Machine-learning estimates, not calculations

crystal	space group	case	functional	result
molybdenite (MoS2)	P63/mmc	W at a site normally held by Mo next to a single Ni interstitial	ML-HSE06	charge-conserving binding energy for W_Mo(0) + Ni_i(+1) → W_Mo–Ni_i(+1) -0.06 eV
monoclinic HfO2	-	Mo on Hf's site next to Ta on Hf's site	ML-HSE06	pair binding energy for a Fermi level at the conduction band's bottom -0.2 eV
zircon, ZrSiO4	-	Ti occupying one Si site next to a single Al atom replacing Zr	ML-HSE06	binding energy (positive if they attract) (Al_Zr(-1) + Ti_Si(-1) → Al_Zr–Ti_Si(-2)) 0.07 eV
wurtzite GaN	P63mc	I substituting for N paired with an extra, interstitial Li atom	ML-estimated HSE06	fixed-charge binding energy (q = +1) 0.33 eV